amorphous ZnO-GeO2-WO3-In2O3 (23.5 mol% GeO2, 14.3 mol% WO3 and 2 mol% In2O3, balance ZnO) by ML-r2SCAN+rVV10 (remark: a learned potential made the glass) => volumetric mass density 5.63 g/cm3